Neural-network predictions for known or invented materials (not calculations)

According to ML-r²SCAN+rVV10, Pu2TlGaS8 (space group P4/nbm) has a predicted bandgap energy of 0.30 eV.

At the ML-r2SCAN meta-GGA level, SiHfZrAl (space group Pmmm) shows a predicted bandgap energy of 0.00 eV.

According to ML-r2SCAN meta-GGA, AgGaGeO4 (space group I-4) has a predicted bandgap energy of 1.68 eV.

According to ML-r²SCAN+U, CdV(PO4)2 (space group P21/c) has a predicted bandgap energy of 2.06 eV.